ZrPtIn (P$\bar{6}$2m, no. 189) by ML-r²SCAN => bare plasma frequency ω$_{pl}$ 2.59 eV
Ba24Pt3Ti20SiO72 (P3m1) by ML-HSE => predicted bandgap 3.56 eV
Ce$_2$N$_2$S (P6$_3$/mmc, no. 194), (0001) surface plane, from the bulk band edges by ML-HSE => IP 6.64 eV
B$_3$Pd (Cmcm, no. 63), (010) surface plane by ML-r²SCAN => E$_{ads}$(O) from r2SCAN -0.11 eV
In0.375Ga0.625As/In0.8125Al0.1875As on In0.375Ga0.625As(001) by ML-HSE06+SOC (remark: this method failed a lab check) => valence band offset ΔE$_v$ (positive if lower in the second layer) -0.02 eV
PdGe$_4$ (P4/nbm, no. 125), (100) surface plane by ML-r²SCAN => WF 4.53 eV
VTc$_4$Si$_3$ (I4/mcm, no. 140), (001) surface plane by ML-r²SCAN => surface formation energy 2.28 J/m²
Zr$_3$Y/a-Al$_2$O$_3$ stack, with 4.5 interfacial O atoms per nm² by ML-r²SCAN (remark: a learned potential made the glass) => work per unit area to separate the interface without relaxation 3.10 J/m²